These notes report only estimates from a machine-learned model of what the named methods would give, not calculations or measurements. Some random noise has been added.

The table lists the ML-estimated r2SCAN relaxed work of separation for TiN(001) on TiSi2(001) (C49 structure) with an amount of O equivalent to 0.55 ML trapped beneath the film (remark: not checked against measurements) as 1.0 J/m².
The ML-estimated r2SCAN+rVV10 work of separation (relaxed, with the impurity staying on whichever surface gives the lower energy) for a layer of CuAu(101) on a substrate of Ni2Si(210) (Co2Si structure) with O at 5.6 atoms per nm² sandwiched between them (remark: this method has passed no lab check, and failed one on pairs that react) is 1.4 J/m2.
The ML-estimated r2SCAN+rVV10 value of the relaxed work of separation (impurity left on the energetically preferred surface) for the Bi(0001)/anti-rutile-type Ti2N(111) interface after the addition of Mg at 0.88 monolayer coverage (remark: this method has passed no lab check, and failed one on pairs that react) is about 1.66 J/m2.
ML-estimated r2SCAN+rVV10 relaxed interfacial work of separation for the TiN(001)/TaN-ended Ta2N(11-21) (ε-Fe2N structure) interface with 8.8e14 F atoms per square centimetre (remark: this method has passed no lab check, and failed one on pairs that react): about 0.85 J/m2.
The ML-estimated r2SCAN+rVV10 prediction for the work of separation of the Pt(001)/C54-type TiSi2(001) interface with 6.8e14 Mn atoms per square centimetre (remark: this method has passed no lab check, and failed one on pairs that react) is about 5.23 J/m².
Checked the ML-estimated r2SCAN+rVV10 interfacial work of separation (both surfaces relaxed, impurity retained by the one that binds it more strongly) for CuZn(110) on GaN(10-10) (wurtzite structure) with C at a coverage of 0.38 ML where the two meet (remark: this method failed its lab check) and got 1.6 J/m2.
For reference, the ML-estimated r2SCAN+rVV10 relaxed adhesion energy (work per area to split the interface, minimized over which surface keeps the impurity) for an interface holding 3.3e14 Al atoms per square centimetre between Au(001) and rutile-type SnO2(100) (remark: this method failed a lab check: a work of adhesion's change between two substrates) is 0.7 J/m².
For the relaxed interfacial work of separation of ZrC(001) (rock salt structure) covered first with 0.50 ML of Cl and then with Cu(111) (remark: not checked against measurements), ML-estimated r2SCAN yields 0.75 J/m2.
ML-estimated r2SCAN | the Pd(111)/IrO2(101) (rutile structure) interface after the addition of an amount of H equivalent to 1/2 ML (remark: not checked against measurements) | separation energy per unit area (after relaxation, impurity kept on the side that minimizes the energy) | 1.17 J/m2
For an overlayer of Tl(0001) on W2C(111) (ζ-Fe2N structure) with N at a coverage of 0.93 ML at the buried interface (remark: this method has passed no lab check, and failed one on pairs that react), the work of separation expected from ML-estimated r2SCAN+rVV10 is 1.2 J/m2.
Modelling the Rh(111)/delafossite-type PtCoO2(01-12) interface with 7.2 atoms/nm² of N (remark: this method has passed no lab check, and failed one on pairs that react) with ML-estimated r2SCAN+rVV10, one finds that the relaxed separation work is about 1.5 J/m².
For the interfacial work of separation for In(101) on HfC(001) (rock salt structure) with an amount of Cl equivalent to 0.83 ML between them (remark: not checked against measurements), the ML-estimated r2SCAN value is 0.7 J/m².
The ML-estimated r2SCAN+rVV10 prediction for the relaxed work of adhesion of Bi(0001) on Ta-ended TaB2(0001) (aluminium diboride structure) with C at 2.43 monolayer coverage trapped beneath the film (remark: this method has passed no lab check, and failed one on pairs that react) is 0.7 J/m².
For the work of adhesion (energy per area to part the interface into relaxed surfaces, leaving the impurity where the energy is lower) for an overlayer of TiN(001) on HfO2(100) (polar orthorhombic hafnia structure) with a sheet density of 4.7e14 C atoms per cm² at the buried interface (remark: not checked against measurements), the ML-estimated r2SCAN value is 1.32 J/m2.
For the relaxed adhesion energy (work per area to split the interface, minimized over which surface keeps the impurity) for orthorhombic perovskite-type LaScO3(100) covered first with Mn at a dose of 4.4e14 cm^-2 and then with Rh(001) (remark: not checked against measurements), the ML-estimated r2SCAN value is 1.7 J/m².
In the case of a layer of In(101) on a substrate of δ-MoN-type MoN(0001) with 10.6 atoms/nm² of S sandwiched between them (remark: this method has passed no lab check, and failed one on pairs that react), the separation energy per unit area (after relaxation, impurity kept on the side that minimizes the energy) from ML-estimated r2SCAN+rVV10 is 1.2 J/m².
Property: work of separation; system: the Al(111)/Ti-ended Mn5Si3-type Ti5Si3(0001) boundary decorated with 4.2e14 B atoms per square centimetre (remark: this method has passed no lab check, and failed one on pairs that react); ML-estimated r2SCAN+rVV10 value: about 2.7 J/m².
